Predictions of a model fitted to DFT for known or invented materials

Calculations on AgRhPtO₄ in Imma, no. 74 with ML-r²SCAN+U yield a vibrational Helmholtz free energy at 100 K of 65 meV/atom.

With ML-DFT-r2SCAN, we obtain for CoC₃ in P6̄m2, no. 187 a vibrational Helmholtz free energy at 100 K of 112 meV/atom.

With ML-DFT-r2SCAN, we obtain for LaCN2 in Imma a vibrational Helmholtz free energy at 100 K of 89 meV/atom.

Calculations on MgZrIr₂Sb₂ in I4̄2d, no. 122 with ML-DFT-r2SCAN yield a vibrational Helmholtz free energy at 100 K of 26 meV/atom.

Calculations on SrZnAsH in P222, no. 16 with ML-DFT-r2SCAN yield a vibrational Helmholtz free energy at 100 K of 56 meV/atom.

Calculations on Ba₆Zn₆ThS₁₄ in I4/mcm, no. 140 with ML-r²SCAN+rVV10 yield a vibrational Helmholtz free energy at 100 K of 27 meV/atom.

With ML-DFT-r2SCAN, we obtain for Ba₃Al₃InGa₂O₉F₆ in P31m, no. 157 a vibrational Helmholtz free energy at 100 K of 62 meV/atom.

Calculations on GdBiOS2 in P4/nmm with ML-r²SCAN+rVV10 yield a vibrational Helmholtz free energy at 100 K of 33 meV/atom.

With ML-r²SCAN+rVV10, we obtain for LuGeSe3 in P-31m a vibrational Helmholtz free energy at 100 K of 21 meV/atom.

With ML-DFT-r2SCAN, we obtain for Rb2KInF6 in P21/c a vibrational Helmholtz free energy at 100 K of 29 meV/atom.

Calculations on Hg(OH)F in P2₁2₁2₁, no. 19 with ML-DFT-r2SCAN yield a vibrational Helmholtz free energy at 100 K of 107 meV/atom.

With ML-DFT-r2SCAN, we obtain for ZnCo2GeN4 in I-42m a vibrational Helmholtz free energy at 100 K of 71 meV/atom.